A fitted model's guesses for real and hypothetical materials (not simulated directly)

ML-r²SCAN run on Ag3Sc in P4/ncc finished: mean linear thermal expansion at 300 K = 16.4 ppm/K
ML-r2SCAN, quasi-harmonic to first order run on RhAlO3 in P6322 finished: mean linear thermal expansion at 300 K by r2SCAN = 5.1 10⁻⁶/K
ML-r2SCAN+U run on Ga2NiO4 in Imma finished: mean linear thermal expansion at 300 K = 5.5 ppm/K
ML-r2SCAN, quasi-harmonic to first order run on NiRe12Zn8Zr6La2 in Cm finished: mean linear thermal expansion at 300 K by r2SCAN = 7.0 10⁻⁶/K
ML-r²SCAN run on AlCuFeTi in F-43m finished: mean linear thermal expansion at 300 K = 10.5 ppm/K
ML-r2SCAN, quasi-harmonic to first order run on ordered TaW0.5Mo0.5 in Fm-3m finished: mean linear thermal expansion at 300 K by r2SCAN = 5.6 10⁻⁶/K
ML-r2SCAN, quasi-harmonic to first order run on Ta5Sb6 in P63/mcm finished: mean linear thermal expansion at 300 K by r2SCAN = 8.8 10⁻⁶/K
ML-r2SCAN, quasi-harmonic to first order run on Fe4Ga9Mn3Zr8 in I-4 finished: mean linear thermal expansion at 300 K by r2SCAN = 10.3 10⁻⁶/K
ML-r²SCAN run on Fe2SrSi2 in I4/mmm finished: mean linear thermal expansion at 300 K = 11.7 ppm/K
ML-r2SCAN, quasi-harmonic to first order run on Mg2SiO4 in P4122 finished: mean linear thermal expansion at 300 K by r2SCAN = 6.8 10⁻⁶/K
ML-r2SCAN, quasi-harmonic to first order run on MnNb2Ti in I4/mmm finished: mean linear thermal expansion at 300 K by r2SCAN = 7.1 10⁻⁶/K
ML-r2SCAN, quasi-harmonic to first order run on Pt4La6CO11 in Pnma finished: mean linear thermal expansion at 300 K by r2SCAN = 7.7 10⁻⁶/K
ML-r2SCAN, quasi-harmonic to first order run on Mn2FeTi in Amm2 finished: mean linear thermal expansion at 300 K by r2SCAN = 12.0 10⁻⁶/K
ML-r2SCAN, quasi-harmonic to first order run on Au14Cr27C7N6 in R-3m finished: mean linear thermal expansion at 300 K by r2SCAN = 10.6 10⁻⁶/K
ML-r2SCAN, quasi-harmonic to first order run on TlIr2La5 in I4/mcm finished: mean linear thermal expansion at 300 K by r2SCAN = 14.2 10⁻⁶/K
ML-r²SCAN run on BaTi15Mn9Ga in Cmcm finished: mean linear thermal expansion at 300 K = 11.4 ppm/K